Estimated by a model fitted to DFT

Q: What does ML-r2SCAN+rVV10 give for Pnma Co<sub>2</sub>Si(100) on a Pm-3m ThTe(110) substrate?
A: The ideal work of separation is 3.6 J m⁻².

Task: estimate the ML-r2SCAN+rVV10 result for Pt3Sn(111) on RuO2(110) (rutile structure) (remark: this method has passed no lab check, and failed one on pairs that react).
Answer: ideal work of separation 1.6 J m⁻²

Task: estimate the ML-r2SCAN+rVV10 result for P4/mmm Ba<sub>2</sub>Nb<sub>5</sub>O<sub>9</sub>(001) on a Pm-3m YbHg(100) substrate.
Answer: ideal work of separation 2 J m⁻²

Q: What does ML-r2SCAN+rVV10 give for Be(0001) in contact with scheelite-structured BaWO<sub>4</sub>(101) (remark: this method failed a lab check: a work of adhesion's change between two substrates)?
A: The ideal work of separation is 0.4 J m⁻².

Q: What does ML-r2SCAN+rVV10 give for Fm-3m Co<sub>2</sub>MnSi(110) on an I-4 Zr<sub>3</sub>Te(110) substrate?
A: The ideal work of separation is 3.9 J m⁻².

Task: estimate the ML-r2SCAN+rVV10 result for Im-3m Ta(110) on a R-3m Y<sub>2</sub>C(0001) substrate.
Answer: ideal work of separation 2.9 J m⁻²

Task: estimate the ML-r2SCAN+rVV10 result for Pm-3m Ti3AlC(111) on Pm-3m Cu3Au(111).
Answer: ideal work of separation 3.6 J m⁻²

Q: What does ML-r2SCAN+rVV10 give for I4/mmm In(101) on a R-3m Sb<sub>2</sub>Te<sub>2</sub>Se(0001) substrate (remark: this method failed a lab check: work of separation)?
A: The ideal work of separation is 0.4 J m⁻².

Q: What does ML-r2SCAN+rVV10 give for Pt(001) in contact with TiO<sub>2</sub>(001) (brookite type) (remark: this method failed a lab check: a work of adhesion's change between two substrates)?
A: The ideal work of separation is 1.3 J m⁻².

Q: What does ML-r2SCAN+rVV10 give for Pnma Ir<sub>2</sub>Si(100) on a P2<sub>1</sub>/c TaON(111) substrate (remark: this method failed a lab check: work of separation)?
A: The ideal work of separation is 2 J m⁻².

Q: What does ML-r2SCAN+rVV10 give for R-3m PtCoO<sub>2</sub>(0001) on a P-3m1 PtS<sub>2</sub>(0001) substrate (remark: this method failed a lab check: work of separation)?
A: The ideal work of separation is 2.7 J m⁻².

Q: What does ML-r2SCAN+rVV10 give for Cmcm Y<sub>3</sub>Ge<sub>4</sub>(001) on a Pm-3m TiRu(111) substrate?
A: The ideal work of separation is 3.6 J m⁻².

Task: estimate the ML-r2SCAN+rVV10 result for Pnma CoB(001) on a Pm-3m LaPd<sub>3</sub>(111) substrate.
Answer: ideal work of separation 3.7 J m⁻²

Task: estimate the ML-r2SCAN+rVV10 result for Pm-3m ThRh<sub>3</sub>(100) on a Pnma CsPbBr<sub>3</sub>(010) substrate (remark: this method failed a lab check: work of separation).
Answer: ideal work of separation 1.6 J m⁻²

Task: estimate the ML-r2SCAN+rVV10 result for Pnma Ru2Si(001) on I-42d MgGeP2(110) (remark: this method failed a lab check: work of separation).
Answer: ideal work of separation 3 J m⁻²

Task: estimate the ML-r2SCAN+rVV10 result for I-42d CuBSe<sub>2</sub>(110) on a P-3m1 CaMg<sub>2</sub>N<sub>2</sub>(0001) substrate.
Answer: ideal work of separation 0.5 J m⁻²

Q: What does ML-r2SCAN+rVV10 give for In(101) on V-ended V3Si(111) (A15 structure) (remark: this method has passed no lab check, and failed one on pairs that react)?
A: The ideal work of separation is 2.9 J m⁻².

Q: What does ML-r2SCAN+rVV10 give for Pm-3m NdB<sub>6</sub>(111) on a P6<sub>3</sub>/mmc Lu(0001) substrate?
A: The ideal work of separation is 2.8 J m⁻².

Task: estimate the ML-r2SCAN+rVV10 result for Fm-3m YSb(100) on a P6/mmm LaCu<sub>2</sub>(10-11) substrate.
Answer: ideal work of separation 1.4 J m⁻²

Task: estimate the ML-r2SCAN+rVV10 result for tetragonal MoB(001)/rhombohedral RbLaS2(10-14) (remark: this method failed a lab check: work of separation).
Answer: ideal work of separation 1.1 J m⁻²

Task: estimate the ML-r2SCAN+rVV10 result for Fm-3m Ag(100) on F-43m ScAuSn(100) (remark: this method failed a lab check: work of separation).
Answer: ideal work of separation 1.9 J m⁻²

Task: estimate the ML-r2SCAN+rVV10 result for In(101) in contact with orthorhombic perovskite-structured LaGaO<sub>3</sub>(010) (remark: this method failed a lab check: a work of adhesion's change between two substrates).
Answer: ideal work of separation 1.6 J m⁻²

Task: estimate the ML-r2SCAN+rVV10 result for Ce(111) in contact with MnP-structured PtSi(111) (remark: this method has passed no lab check, and failed one on pairs that react).
Answer: ideal work of separation 3.2 J m⁻²

Task: estimate the ML-r2SCAN+rVV10 result for Fm-3m SrF<sub>2</sub>(110) on a Fm-3m Cs<sub>2</sub>TeCl<sub>6</sub>(110) substrate.
Answer: ideal work of separation 0.2 J m⁻²

Q: What does ML-r2SCAN+rVV10 give for I4/mmm Pt<sub>2</sub>Si(100) on a P4<sub>2</sub>/mnm TaO<sub>2</sub>(100) substrate?
A: The ideal work of separation is 1.1 J m⁻².

Task: estimate the ML-r2SCAN+rVV10 result for P-3m1 SnSe2(0001) on I-42d AgGaSe2(110).
Answer: ideal work of separation 0.2 J m⁻²

Q: What does ML-r2SCAN+rVV10 give for I4/mcm Co<sub>2</sub>B(101) on a P6<sub>3</sub>mc ZnO(0001)A substrate (remark: this method failed a lab check: work of separation)?
A: The ideal work of separation is 2 J m⁻².

Task: estimate the ML-r2SCAN+rVV10 result for I4/mmm WSi2(001) on Pm-3n Mo3Ge(110).
Answer: ideal work of separation 5 J m⁻²

Task: estimate the ML-r2SCAN+rVV10 result for R-3m Sr<sub>2</sub>NI(10-14) on a Fm-3m KCl(110) substrate.
Answer: ideal work of separation 0.4 J m⁻²

Task: estimate the ML-r2SCAN+rVV10 result for Fd-3m ScNi<sub>2</sub>(110) on a R3m GeTe(11-20) substrate (remark: this method failed a lab check: work of separation).
Answer: ideal work of separation 2.8 J m⁻²

Task: estimate the ML-r2SCAN+rVV10 result for P6<sub>3</sub>/mmc TiSe(10-10) on a Pm-3m ScPt(111) substrate.
Answer: ideal work of separation 1.8 J m⁻²

Task: estimate the ML-r2SCAN+rVV10 result for R-3m SrCeN<sub>2</sub>(10-14) on a R-3m BaTiF<sub>6</sub>(10-10) substrate.
Answer: ideal work of separation 0.8 J m⁻²